Surrogate-model predictions

crystal & space group & case & theory & remark & result \\
\hline
bixbyite In2O3 & Ia-3 & carbon atom occupying an indium site next to tungsten in place of one indium atom & ML-estimated HSE06 & shallow levels aren't counted & transition level for +2/+1 relative to the VBM 2.49 eV \\
InGaZnO4 & P2/m & Ge on the Zn site paired with substitutional Na on the Zn sublattice, an ordered alloy & surrogate HSE06 & - & pair binding energy (Ge_Zn(+2) + Na_Zn(-1) → Ge_Zn–Na_Zn(+1)) 0.81 eV \\
hexagonal La2O3 & - & Ca on La's site next to K on La's site & ML-HSE06 & - & fixed-charge binding energy (q = -3) -0.12 eV \\
α-quartz SiO2 & - & Hf interstitial with charge 0 & estimated r2SCAN & - & activation energy for migration 1.21 eV \\
GaP & F-43m & Ge migration by the interstitial mechanism, zinc-blende, charge -2 & estimated r2SCAN & - & energy barrier for diffusion (excluding formation) 1 eV \\
GeO2 & - & Co_i in the +3 charge state, rutile & ML-estimated r2SCAN & - & migration barrier 2.21 eV \\
LaAlO3 & - & Mn in interstitial configuration in the 0 charge state, rhombohedral & surrogate r2SCAN & - & migration barrier 1.4 eV \\
rutile SnO2 & P42/mnm & Si on the Sn sublattice with a vacancy on the Sn sublattice as its nearest neighbour & ML-predicted HSE06 & - & binding energy (positive if they attract) (Si_Sn(0) + v_Sn(-3) → Si_Sn–v_Sn(-3)) 0.98 eV \\